# Values estimated by a neural network for possibly hypothetical materials

When Dy2O2Te (101) grown on AgGaS2 (101) is calculated with ML-r2SCAN+rVV10 (remark: this method failed a lab check), the ideal work of separation (W_sep) is 0.9 J m⁻². When MoSi2 (101) grown on rhombohedral Al2O3 (0001), fit 2 is calculated with ML-r2SCAN+rVV10 (remark: this method failed a lab check), the ideal work of separation (W_sep) is 1.1 J m⁻². When Au (111) grown on Bi2TeO6 (010) is calculated with ML-r2SCAN+rVV10 (remark: this method failed a lab check), the ideal work of separation (W_sep) is 1.0 J m⁻². We ran ML-r2SCAN+rVV10 on YSb (100) grown on V3Si (100) (remark: this method failed a lab check) and found that its ideal work of separation (W_sep) is 2.0 J m⁻². We ran ML-r2SCAN+rVV10 on In6WO12 (12-3-1) grown on RbLaO2 (10-14) (remark: this method failed a lab check) and found that its ideal work of separation (W_sep) is 1.2 J m⁻². When Fd-3m Si(100) on Fm-3m LiI(100), fit 2 is calculated with ML-r2SCAN+rVV10 (remark: this method failed a lab check), the ideal work of separation (W_sep) is 0.5 J m⁻². We ran ML-r2SCAN+rVV10 on Sn (110) grown on Cs2PtCl6 (111) (remark: this method failed a lab check) and found that its ideal work of separation (W_sep) is 0.3 J m⁻². When Nb3Al2C (100) grown on Ba2In2O5 (100) is calculated with ML-r2SCAN+rVV10 (remark: this method failed a lab check), the ideal work of separation (W_sep) is 3.7 J m⁻². When NbRuSb (100) grown on GeSb2Te4 (0001), fit 2 is calculated with ML-r2SCAN+rVV10 (remark: this method failed a lab check), the ideal work of separation (W_sep) is 1.4 J m⁻². We ran ML-r2SCAN+rVV10 on LuRh2 (100) grown on hexagonal MgS (10-10) (remark: this method failed a lab check) and found that its ideal work of separation (W_sep) is 1.7 J m⁻². When ZnSnSb2 (101) grown on AlNbO4 (001) is calculated with ML-r2SCAN+rVV10 (remark: this method failed a lab check), the ideal work of separation (W_sep) is 0.3 J m⁻². We ran ML-r2SCAN+rVV10 on Fddd Sc2S3(001) on I4/mmm BaO2(001) (remark: this method failed a lab check) and found that its ideal work of separation (W_sep) is 0.7 J m⁻². When Sc5Si3 (0001) grown on Rb2Te (111) is calculated with ML-r2SCAN+rVV10 (remark: this method failed a lab check), the ideal work of separation (W_sep) is 0.8 J m⁻². When NbB2 (0001) grown on cubic ZnS (111)B, fit 2 is calculated with ML-r2SCAN+rVV10 (remark: this method failed a lab check), the ideal work of separation (W_sep) is 2.9 J m⁻². When P6422 TaSi2(0001) on Fm-3m ErAs(100) is calculated with ML-r2SCAN+rVV10 (remark: this method failed a lab check), the ideal work of separation (W_sep) is 1.9 J m⁻². We ran ML-r2SCAN+rVV10 on Xe (111) grown on InP (100) (remark: this method failed a lab check) and found that its ideal work of separation (W_sep) is 0.2 J m⁻². We ran ML-r2SCAN+rVV10 on LaSe (100) grown on Bi2Se3O10 (100) (remark: this method failed a lab check) and found that its ideal work of separation (W_sep) is 2.0 J m⁻². When R-3c PrAlO3(0001) on I-42m Ag2BaGeS4(001), fit 2 is calculated with ML-r2SCAN+rVV10 (remark: this method failed a lab check), the ideal work of separation (W_sep) is 0.7 J m⁻². When I4/mmm Sr4P2O(001) on R-3m Bi(0001) is calculated with ML-r2SCAN+rVV10 (remark: this method failed a lab check), the ideal work of separation (W_sep) is 0.6 J m⁻². When Pm-3m HoTl(110) on Pnma MoO3(100) is calculated with ML-r2SCAN+rVV10 (remark: this method failed a lab check), the ideal work of separation (W_sep) is 3.4 J m⁻². When Li2S (111) grown on AlTi4N3 (0001) is calculated with ML-r2SCAN+rVV10 (remark: this method failed a lab check), the ideal work of separation (W_sep) is 1.3 J m⁻². We ran ML-r2SCAN+rVV10 on I4/mmm Ba2HfS4(110) on R-3m Sr3V2O8(0001) (remark: this method failed a lab check) and found that its ideal work of separation (W_sep) is 0.6 J m⁻². We ran ML-r2SCAN+rVV10 on Ir (111) grown on HfRu (110) (remark: this method failed a lab check) and found that its ideal work of separation (W_sep) is 5.7 J m⁻². We ran ML-r2SCAN+rVV10 on VN (100) grown on MgS (100) (remark: this method failed a lab check) and found that its ideal work of separation (W_sep) is 0.7 J m⁻².